ML estimates (not first-principles results):

| crystal | symmetry | system | method | ionization potential [eV] |
|---|---|---|---|---|
| orthorhombic Ga2Te3 (gallium(III) telluride) | Imm2 | (110) face, from the bulk band edges | ML-DFT (r2SCAN) | 5.15 |
| orthorhombic ordered Ga0.25Al0.75P(010) surface | Pmn21 | from the bulk band edges | ML-hybrid DFT (HSE06) | 6.03 |